# Neural-network predictions for real and hypothetical materials (not calculations)

| crystal | method | interface energy E_int [J m-2] |
|---|---|---|
| film of W on AlN(0001) | ML-r2SCAN | 3.39 |
| film of HfMo2 on InP(100) | ML-r2SCAN | -0.10 |
| film of Zr5Si3 on SiGe(110) | ML-r2SCAN | 0.82 |
| V3Ir on 4H-SiC(000-1) | ML-r2SCAN | 2.07 |
| film of TiN on Si(111), with Ca segregated at the interface | ML-r2SCAN | 1.21 |
| film of Pt3In on diamond(110) | ML-r2SCAN | 4.38 |
| film of RhTe2 on InAlAs2(110) | ML-r2SCAN | 0.56 |
| film of PdTe on CdS(10-10) | ML-r2SCAN | 0.64 |
| film of NiGa on Cd2SeTe(001) | ML-r2SCAN | 0.93 |
| film of PdIn on In2AsP(110) | ML-r2SCAN | 0.74 |
| film of PdCu3 on N-terminated diamond(110) | ML-r2SCAN | 5.07 |
| film of VPd2 on Si(100), with Te segregated at the interface | ML-r2SCAN | -0.32 |
| film of V3Sb on CdTe(001) | ML-r2SCAN | 1.07 |
| film of Hf5Si3 on In2AsP(001) | ML-r2SCAN | 0.00 |
| film of V3Ge on InAlAs2(110) | ML-r2SCAN | 1.04 |
| film of IrTe2 on β-Ga2O3(100) | ML-r2SCAN | 1.24 |